Rough figures, taken from calculations and perturbed at random.

Within the approximate r2SCAN+rVV10 with HSE06 band edges approximation, the CBM of WSe₂ relative to BiTeI for 1L-WSe₂/1L-BiTeI takes the value about 1.24 eV.
Density functional theory with approximate r2SCAN meta-GGA puts the energy of segregation from the germanium interior to the interface for an interfacial Sn_Ge or Sn_Si defect in the Ge/Si(111) heterostructure (sheet concentration of 1.95×10¹⁴ atoms/cm²) at -0.1 eV.
The approximate r2SCAN+rVV10 data give the unrelaxed work of adhesion for Pb(111)/ML MoTe₂ as about 0.1 J/m2.
Going by approximate r2SCAN meta-GGA, the (-1/0) level relative to the valence band maximum for a tantalum-for-hafnium substitution (Ta_Hf) in hafnium zirconate (HfZrO₄) (No. 7, ordered alloy phase) should be about 4.31 eV.
If approximate r2SCAN meta-GGA is used for oxygen sitting on arsenic or phosphorus sites where the In₀.₅Al₀.₅As layer meets the underlying InP(001) (sheet concentration of 1.43×10¹⁴ atoms/cm²), the resulting energy of partitioning from InP into In₀.₅Al₀.₅As is -0.73 eV.
For reference, the approximate r2SCAN+rVV10 with HSE06 band edges CBM of Ba₃W₂O₉ relative to ZrO₂ for Ba₃W₂O₉(01-12) (R-3c) deposited on ZrO₂(100) (P4₂/nmc) is about -1.8 eV.
